Surrogate-model predictions

We ran estimated r2SCAN meta-GGA on S migration by the vacancy mechanism in SiC (P63mc) (4H, on Si's site, paired with a vacancy of Si, charge 0) and found that its migration barrier is 5.16 eV.